About these data: all values are estimated by a machine-learned model of the named method and are neither calculated nor measured. Some random noise has been added.

This section concerns baddeleyite-type HfO2(111) covered first with 1.2e15 atoms/cm² of C and then with Ag(111) (remark: this method failed a lab check: a work of adhesion's change between two substrates), whose separation energy per unit area (after relaxation, impurity kept on the side that minimizes the energy) in surrogate r2SCAN+rVV10 is 0.41 J/m².
Entry for B substituting for Si at the boundary between SiGe(110) and a film of NiSi2 (fluorite type) (remark: an idealized interface): surrogate r2SCAN best-site segregation energy (interface minus semiconductor interior) = about -0.7 eV.
Result for the Sr(001)/ZrN(110) (rock salt structure) boundary decorated with 1.57 ML of O (remark: not checked against measurements), surrogate r2SCAN level, work of adhesion (energy per area to part the interface into relaxed surfaces, leaving the impurity where the energy is lower): about 2.26 J/m².
Here the work of separation (relaxed separated slabs minus the joined interface, per unit area, with the impurity on its preferred side) for In(101) deposited over 4.5 S atoms per square nanometre on N-ended TaN(0001) (tungsten carbide structure) (remark: not checked against measurements) is given by surrogate r2SCAN as 0.8 J/m2.
The short answer is that the surrogate r2SCAN bulk-to-interface segregation energy for interstitial Cu at the junction of Hf2Cu and Ge(001) (remark: an idealized interface) is -2.1 eV.
For the Ru(0001)/rock salt-type NbC(001) junction incorporating 2.9e14 atoms/cm² of S (remark: not checked against measurements), the surrogate r2SCAN separation energy per unit area (after relaxation, impurity kept on the side that minimizes the energy) is 1.1 J/m2.
The surrogate HSE06 value of the pair binding energy for rutile TiO2 containing Bi substituting for O and S at an interstitial site as nearest neighbours (remark: all defects neutral) is about 1.1 eV.
Using surrogate HSE06, we find that the binding energy (separated minus paired, all defects neutral) for Ge substituting for Si as a nearest neighbour of the Au-on-Si substitution in silicon is about 0.2 eV.
